Estimated by a model fitted to DFT

Ag(001) on SiC(110) (zinc blende structure)
functional: ML-estimated r²SCAN+rVV10
remark: this method failed its lab check
work of separation: 1.92 J/m²

film of cubic LaMg(111) on trigonal HfSe$_2$(0001)
functional: ML-estimated r²SCAN+rVV10
remark: this method failed a lab check: work of separation
work of separation: 1.36 J/m²

film of B2 HoRh(100) on cubic HfRu(100)
functional: ML-estimated r²SCAN+rVV10
work of separation: 5.12 J/m²

film of cubic TiRu(100) on trigonal CaMg$_2$Bi$_2$(0001)
functional: ML-estimated r²SCAN+rVV10
remark: this method failed a lab check: work of separation
work of separation: 2.37 J/m²

film of monoclinic Pt$_3$Si(11-1) on rhombohedral Bi$_2$Se$_3$(0001)
functional: ML-estimated r²SCAN+rVV10
remark: this method failed a lab check: work of separation
work of separation: 0.87 J/m²

W-terminated WC(0001) covered by Rh(111)
functional: ML-estimated r²SCAN+rVV10
remark: this method has passed no lab check, and failed one on pairs that react
work of separation: 5.76 J/m²

film of rhombohedral Ti$_2$O$_3$(0001) on hexagonal TaB$_2$(0001)
functional: ML-estimated r²SCAN+rVV10
work of separation: 3.08 J/m²

PtSi(210) covered by Pt(001)
functional: ML-estimated r²SCAN+rVV10
remark: this method has passed no lab check, and failed one on pairs that react
work of separation: 3.67 J/m²

film of cubic Nb$_3$Sn(110) on monoclinic Cu$_2$SiS$_3$(010)
functional: ML-estimated r²SCAN+rVV10
remark: this method failed a lab check: work of separation
work of separation: 3.5 J/m²

film of cubic YH$_2$(111) on hexagonal WN(0001)
functional: ML-estimated r²SCAN+rVV10
work of separation: 4.4 J/m²

film of fcc Pb(111) on rutile RuO$_2$(110)
functional: ML-estimated r²SCAN+rVV10
work of separation: 1.45 J/m²

Cmcm YSi(001) on I-4 Zr3Te(110)
functional: ML-estimated r²SCAN+rVV10
work of separation: 3.14 J/m²

film of CsCl-type PrHg(111) on cubic ZrRu(110)
functional: ML-estimated r²SCAN+rVV10
work of separation: 2.63 J/m²

film of fcc Al(110) on monoclinic SrGa$_4$O$_7$(110)
functional: ML-estimated r²SCAN+rVV10
remark: this method failed a lab check: work of separation
work of separation: 1.92 J/m²

P-6m2 WC(11-20) on Fm-3m Ag(111)
functional: ML-estimated r²SCAN+rVV10
work of separation: 2.63 J/m²

P4/mmm TiAl(110) on Pmmn Cu3Ge(100)
functional: ML-estimated r²SCAN+rVV10
work of separation: 2.83 J/m²

film of 4H-CdBr$_2$(0001) on fluorite-type HgF$_2$(111)
functional: ML-estimated r²SCAN+rVV10
work of separation: 0.37 J/m²

film of fluorite-type PrH$_2$(111) on monoclinic TaSb$_2$(20-1)
functional: ML-estimated r²SCAN+rVV10
work of separation: 1.59 J/m²

TiAl-terminated Ti$_3$AlN(111) covered by Os(0001)
functional: ML-estimated r²SCAN+rVV10
remark: this method has passed no lab check, and failed one on pairs that react
work of separation: 5.76 J/m²

film of β′-NbRu(110) on bcc W(100)
functional: ML-estimated r²SCAN+rVV10
work of separation: 5.76 J/m²

film of bcc Nb(100) on antifluorite Mg$_2$Si(110)
functional: ML-estimated r²SCAN+rVV10
remark: this method failed a lab check: work of separation
work of separation: 2.55 J/m²

film of orthorhombic Nb$_2$C(100) on rhombohedral RbDyS$_2$(10-11)
functional: ML-estimated r²SCAN+rVV10
remark: this method failed a lab check: work of separation
work of separation: 1.73 J/m²

Fdd2 Sr3As4(110) on I-42d CdSnAs2(100)
functional: ML-estimated r²SCAN+rVV10
work of separation: 0.94 J/m²

P4/nmm LaSF(101) on Pnma Sb2Se3(101)
functional: ML-estimated r²SCAN+rVV10
work of separation: 0.87 J/m²